Within an ML model of a learned potential, non-crystalline Si0.84Ta0.16O1.928N0.101 is found to have a density of 3.0 g/cm³.
The (210) face of WGe (P213) was studied in ML-DFT-PBEsol, where its surface energy equals 2.0 J/m².